Estimated by a model fitted to DFT

crystal & space group & case & theory & remark & result \\
\hline
Si-I & - & Sb_Si-Cu_i complex & ML-predicted HSE06 & shallow levels aren't counted & +2/+1 level, VBM-referenced 0.63 eV \\
rhombohedral perovskite LaAlO3 & - & complex of substitutional Hf on the La sublattice and a Na atom occupying an Al site & ML-estimated HSE06 & - & binding energy for Hf_La(+1) + Na_Al(+2) → Hf_La–Na_Al(+3) 0.33 eV \\
4H-SiC & - & B on C's site next to Zr on Si's site & ML-predicted HSE06 & - & pair binding energy for a Fermi level at mid-gap -0.09 eV \\
tungstenite (WS2) & P63/mmc & nearest-neighbor pair of Se in place of one S atom and Sb in place of one W atom & ML-HSE06 & - & pair binding energy at total charge -1 -0.11 eV \\
wurtzite ZnO & - & nearest-neighbor pair of Se replacing an O atom and C in place of one O atom & ML-HSE06 & - & binding energy in the neutral charge state 0.52 eV \\
wurtzite AlN & - & substitutional Sn on the Al site directly beside I at a site normally held by N & estimated HSE06 & - & pair binding energy (I_N(0) + Sn_Al(+1) → I_N–Sn_Al(+1)) 1.63 eV \\
cubic BN & - & Cu atom at an interstitial site next to interstitial Ni & ML-HSE06 & - & binding energy (positive if they attract) (Fermi level at mid-gap) 0.44 eV \\
wurtzite GaN & - & Hf_Ga-O_N complex & ML-HSE06 & - & energy gain upon Hf_Ga(+1) + O_N(+1) + 2 e⁻ → Hf_Ga–O_N(0) -0.25 eV \\
beta-Si3N4 & P63/m & Te_N-Zn_Si pair & ML-HSE06 & shallow levels aren't counted & energy of the +3/+2 transition above the valence band top 0.25 eV \\
bixbyite In2O3 & Ia-3 & As on In's site next to N on O's site & ML-predicted HSE06 & shallow levels aren't counted & position of the +4/+3 level above the VBM 0.87 eV \\
monoclinic HfO2 & P21/c & 1NN complex of an extra H atom between lattice sites with Ti substituting for Hf & ML-predicted HSE06 & - & binding energy, neutral complex from neutral partners 2.28 eV \\
monoclinic ZrO2 & - & first-neighbour pair formed by one Mn atom in an interstitial position and Ge at a site normally held by Zr & ML-HSE06 & shallow levels aren't counted & distance of the +4/+3 level below the conduction band 4.01 eV \\
SnO & P4/nmm & Cr migration by the interstitial mechanism, tetragonal, charge +3 & ML-estimated r2SCAN & - & migration energy 1.06 eV \\
hexagonal La2O3 & - & Hf-on-La substitution next to Be on the La sublattice & ML-HSE06 & - & binding energy evaluated at the conduction band's bottom 0.04 eV \\
β-Ga2O3 & - & nearest-neighbor pair of a Na_Ga substitution and arsenic at an oxygen site & surrogate HSE06 & - & binding energy of the pair in charge state +1 3.19 eV \\
diamond & - & Ag in place of one C atom paired with Ge on the C site & estimated HSE06 & - & pair binding energy at total charge -3 -1.25 eV \\
fluorite CaF2 & - & 1NN complex of Cu at a site normally held by Ca with S at a site normally held by F & ML-HSE06 & - & complex binding energy for total charge +1 2.3 eV \\
BAs & F-43m & 0 state of diffusing Pd interstitials, zinc-blende & estimated r2SCAN & - & migration barrier 1.11 eV \\
MgO & Fm-3m & vacant O site paired with an interstitial Ni atom at nearest-neighbour distance & estimated HSE06 & shallow levels aren't counted & ε(+3/+2) referenced to the valence band edge 1.71 eV \\
zircon-type HfSiO4 & - & complex of Te substituting for O and an extra, interstitial O atom & surrogate HSE06 & - & pair binding energy at total charge 0 2.19 eV \\
zinc-blende ZnSe & - & interstitial Hf atoms [+3] & ML-estimated r2SCAN & - & energy barrier for diffusion (excluding formation) 1.47 eV \\
α-Ge & - & 1NN complex of Cr at an interstitial site with Te occupying one Ge site & estimated HSE06 & - & E_B (neutral) 0.49 eV \\
zinc-blende InP & - & Cl on the P site paired with Fe replacing an In atom & surrogate HSE06 & - & charge-neutral pair binding energy 1.38 eV \\
zinc-blende GaAs & - & Mg at a site normally held by Ga in the first coordination shell of an extra Cl atom between lattice sites & ML-predicted HSE06 & shallow levels aren't counted & position of the 0/-2 level above the VBM 1.05 eV \\